Formula	Space group	Theory	Hole mass [m_e]
triclinic Na10Hf7Tl7TeCl49	P-1	ML-r²SCAN+rVV10	10.2
Rb3NaH4	Cmcm	ML-r²SCAN	2.31
trigonal CsLiPu2TeWO12	P-3m1	ML-r²SCAN	11.3
Cs4Na5BeH11	R3	ML-r²SCAN	2.88
tetragonal ScIn7N8	P42/mmc	ML-r²SCAN	1.16
monoclinic NaCuPS3	P21/c	ML-r²SCAN	2.86
monoclinic Mg3Cd2O5	P21/m	ML-r²SCAN	1.44
cubic Ra2CoReO6	Fm-3m	ML-r²SCAN+U	3.4
FrCs3Ru2F12	Pm	ML-r²SCAN	42
KPaO2Se	P4mm	ML-r²SCAN	1.17
triclinic Mg3Al9Si3As5P10	P-1	ML-r²SCAN+rVV10	0.85
orthorhombic Pb2HfF8	Pnma	ML-r²SCAN	4.0